{"formula": "BaBe3O4", "sg": "P-62c", "xc": "ML-r2SCAN meta-GGA", "largest harvesting figure [GPa]": 0.27}
{"formula": "HoAgTe2", "sg": "P212121", "xc": "ML-r2SCAN meta-GGA", "largest harvesting figure [GPa]": 0.44}
{"formula": "ZnInGaSe3S", "sg": "P1", "xc": "ML-r2SCAN+rVV10 and r2SCAN", "largest harvesting figure [GPa]": 0.55}
{"formula": "ordered BaTe0.5S0.5", "sg": "Pmc2_1", "xc": "ML-r2SCAN+rVV10 and r2SCAN", "largest harvesting figure [GPa]": 0.46}
{"formula": "Rb2Sc2Si3O10", "sg": "Fdd2", "xc": "ML-r2SCAN meta-GGA", "largest harvesting figure [GPa]": 1.43}
{"formula": "Li2Mg3Co9Ni5O22", "sg": "P1", "xc": "ML-r2SCAN+U and HSE06", "largest harvesting figure [GPa]": 0.33}
{"formula": "RbSnIO6", "sg": "P6322", "xc": "ML-r2SCAN meta-GGA", "largest harvesting figure [GPa]": 0.00}
{"formula": "SrYGa3O7", "sg": "Cmm2", "xc": "ML-r2SCAN meta-GGA", "largest harvesting figure [GPa]": 5.24}
{"formula": "PbMg(SeO3)2", "sg": "Cmc2_1", "xc": "ML-r2SCAN+U and HSE06", "largest harvesting figure [GPa]": 9.79}
{"formula": "Sr4SbAsO", "sg": "I4mm", "xc": "ML-r2SCAN+rVV10 and r2SCAN", "largest harvesting figure [GPa]": 0.68}
{"formula": "BaBiAlB2O7", "sg": "Cmm2", "xc": "ML-r2SCAN meta-GGA", "largest harvesting figure [GPa]": 5.08}
{"formula": "ScNiSb", "sg": "F-43m", "xc": "ML-r2SCAN meta-GGA", "largest harvesting figure [GPa]": 0.08}